{"compound": "C9H19O5P", "space_group": "P-1", "system": "B on C's site", "method": "ML-r2SCAN with HSE06 band edges", "remark": "further charges may be stable", "(−/0) defect level above the top of the valence band [eV]": 3.3}
{"compound": "Li2Ag2Ge(01-12)", "space_group": "R-3m", "method": "ML-RPBE", "RPBE Ead(CH3) [eV]": 0.9}